Estimates for ideal, clean interfaces

formula; theory; remark; work of separation W_sep [J m⁻²]
Pm-3m Ni3Ge(111)/Fd-3m carbon(111); ML-predicted r2SCAN+rVV10; this method failed a lab check: work of separation; 5.5
F-43m indium phosphide (110)/Pnma Sr3GeO(100); ML-predicted r2SCAN+rVV10; -; 1.2
Fm-3m tantalum nitride (100)/Cmmm BiTi8O7(010); ML-predicted r2SCAN+rVV10; -; 2.2
C2/m CuAl(10-1)/I4/mmm Gd2BiO2(001); ML-predicted r2SCAN+rVV10; -; 2.2
R32 trinickel diselenide (10-11)/I4/mcm dihafnium silicide (001); ML-predicted r2SCAN+rVV10; -; 3.5
Im-3m Na(110) on Pnma SrGd2O4(001); ML-predicted r2SCAN+rVV10; this method failed a lab check: work of separation; 0.9
C2/m Ta2Te3(20-1)/R-3c tellurium trioxide (01-12); ML-predicted r2SCAN+rVV10; this method failed a lab check: work of separation; 0.8
molybdenum diboride (01−12) with a gallium(010) overlayer; ML-predicted r2SCAN+rVV10; this method has passed no lab check, and failed one on pairs that react; 2.7
P-6m2 TaN(10-10) on Fm-3m TbTe(100); ML-predicted r2SCAN+rVV10; -; 1.3
Pm-3m NbIr3(100) on Im-3m Li(100); ML-predicted r2SCAN+rVV10; -; 3.4
Pa-3 MgSe2(100)/P-3m1 zirconium diselenide (0001); ML-predicted r2SCAN+rVV10; -; 0.2
Fm-3m rubidium hexachloroplumbate (110)/P42/mnm RuIn3(101); ML-predicted r2SCAN+rVV10; -; 1.4